Learned estimates of DFT results for possibly hypothetical materials (not first-principles results):

ML-r²SCAN+rVV10 gives Ge$_{54}$Te$_{32}$Sn$_{12}$Se$_2$ glass (remark: a learned potential made the glass) a Young's modulus E of 41.8 GPa. ML-r²SCAN+rVV10 gives SiO$_2$-BaO-P$_2$O$_5$-GeO$_2$ glass (molar ratio 55.9:25.7:11.7:6.7) (remark: a learned potential made the glass) a Young's modulus E of 48.5 GPa.